Machine-learning estimates, not calculations

formula; functional; remark; work of separation [J/m²]
Pm-3m CoAl(100) on P63/mmc Ru2B3(10-12); surrogate r²SCAN+rVV10; -; 5.53
body-centered cubic V(110) on FeB-type TiB(101); surrogate r²SCAN+rVV10; -; 5.17
CaF2-type NiSi2(110) on tetragonal Ba3SiO5(112); surrogate r²SCAN+rVV10; this method failed a lab check: work of separation; 0.46
orthorhombic PtSi(011) on tetragonal ZrH2(101); surrogate r²SCAN+rVV10; -; 2.37